Estimated by a model fitted to DFT

| Formula | Theory | Remark | Ideal work of separation [J/m^2] |
|---|---|---|---|
| Be(0001) with a Hf5Si3(10-10) overlayer | ML-estimated r²SCAN+rVV10 | - | 3.51 |
| R-3m Sb(0001) on Fd-3m TiW(111) [bcc (111)] | ML-estimated r²SCAN+rVV10 | - | 3.08 |
| NdAlO3(01-12) with a Pd7Se2(001) overlayer | ML-estimated r²SCAN+rVV10 | this method failed a lab check: work of separation | 1.84 |
| LaOS(111) with a Cu(100) overlayer | ML-estimated r²SCAN+rVV10 | this method failed a lab check: work of separation | 1.16 |
| Fm-3m Co(111) on Fm-3m TbTe(100) | ML-estimated r²SCAN+rVV10 | - | 2.19 |
| AgAuF4(112) with a Bi(0001) overlayer | ML-estimated r²SCAN+rVV10 | this method failed a lab check: work of separation | 0.66 |
| TiIr3(111) with a NbIr(100) overlayer | ML-estimated r²SCAN+rVV10 | - | 5.12 |
| Pm-3m ZrRh3(110) on F-43m LiZnP(110) | ML-estimated r²SCAN+rVV10 | this method failed a lab check: work of separation | 3.09 |
| Fm-3m Pd(110) on Fm-3m Ag(100) | ML-estimated r²SCAN+rVV10 | - | 2.7 |
| LaBO3(101) with a ZrS(001) overlayer | ML-estimated r²SCAN+rVV10 | this method failed a lab check: work of separation | 0.62 |
| P-3m1 Mg3Sb2(0001) on R-3m Ge4As2Te7(0001) | ML-estimated r²SCAN+rVV10 | - | 0.37 |
| Sr(001) on WSi-ended W5Si3(110) (W5Si3 structure) | ML-estimated r²SCAN+rVV10 | this method has passed no lab check, and failed one on pairs that react | 1.94 |